Machine-learning estimates, not calculations

| compound | theory | remark | result |
|---|---|---|---|
| Fe2B(101) [I4/mcm]/BaMoO3(100) [Pm-3m] | ML-estimated r²SCAN+rVV10 | - | work of separation (WoS) 2.59 J m-2 |
| Cu3Au(110) [Pm-3m]/BaSb2O6(10-11) [P-31m] | ML-estimated r²SCAN+rVV10 | this method failed a lab check: work of separation | work of separation (WoS) 1.36 J m-2 |
| Pn-3m SiC2N4(100) on Fm-3m PbSe(100) | ML-estimated r²SCAN+rVV10 | - | work of separation (WoS) 0.48 J m-2 |
| KSmS2(10-14) [R-3m]/ZnS(100) [F-43m] | ML-estimated r²SCAN+rVV10 | - | work of separation (WoS) 0.67 J m-2 |
| ThGe(100) [Fm-3m]/YGe(111) [Cmcm] | ML-estimated r²SCAN+rVV10 | - | work of separation (WoS) 1.55 J m-2 |
| AlN(10-10) [P6_3mc]/Cu2MgSiSe4(110) [Pmn2_1] | ML-estimated r²SCAN+rVV10 | - | work of separation (WoS) 0.82 J m-2 |
| HfN(100) [Fm-3m]/MoO2(001) [P4_2/mnm] | ML-estimated r²SCAN+rVV10 | - | work of separation (WoS) 3.01 J m-2 |
| ZnS(110) [F-43m]/Ca3GeO(121) [Imma] | ML-estimated r²SCAN+rVV10 | - | work of separation (WoS) 1.39 J m-2 |
| TiAl(001) [P4/mmm]/Cr2AlC(0001) [P6_3/mmc] | ML-estimated r²SCAN+rVV10 | - | work of separation (WoS) 5.37 J m-2 |
| Sc(0001)/NiGe(111) interface | ML-estimated r²SCAN+rVV10 | this method has passed no lab check, and failed one on pairs that react | interfacial cleavage energy 3.48 J m-2 |
| Y2C3(100) [I-43d]/CaHI(001) [P4/nmm] | ML-estimated r²SCAN+rVV10 | this method failed a lab check: work of separation | work of separation (WoS) 0.44 J m-2 |
| Pt3Sn(111)/diamond-type C(001) interface | ML-estimated r²SCAN+rVV10 | this method failed its lab check | interfacial cleavage energy 3.09 J m-2 |
| V5Si3(101) [I4/mcm]/PbI2(0001) [P6_3mc] | ML-estimated r²SCAN+rVV10 | this method failed a lab check: work of separation | work of separation (WoS) 0.95 J m-2 |
| PtGe2(010) [Pnnm]/KCl(100) [Fm-3m] | ML-estimated r²SCAN+rVV10 | this method failed a lab check: work of separation | work of separation (WoS) 0.25 J m-2 |
| Ni(001)/WO3(−101) interface | ML-estimated r²SCAN+rVV10 | this method failed a lab check: a work of adhesion's change between two substrates | interfacial cleavage energy 1.2 J m-2 |
| Pm-3m ScAl3(100) on Pm-3m Ti3InN(100) | ML-estimated r²SCAN+rVV10 | - | work of separation (WoS) 3.74 J m-2 |